A fitted model's guesses for possibly hypothetical materials.

ML-HSE06 run on Ca4Ho2NiAl2O11 (Immm) (remark: 4f levels left out) finished: estimated band gap = 3.89 eV
ML-r2SCAN+rVV10 run on SeF (P1), (101) surface finished: ionization potential = 6.98 eV
ML-r2SCAN+rVV10 run on iridium(001) on an Al-terminated Ti2AlN(0001) substrate (remark: this method failed a lab check) finished: work of separation = 5.62 J/m²
ML-r2SCAN run on Ba4Pd3PtS10Zr (I222, No. 23) finished: estimated band gap = 0.96 eV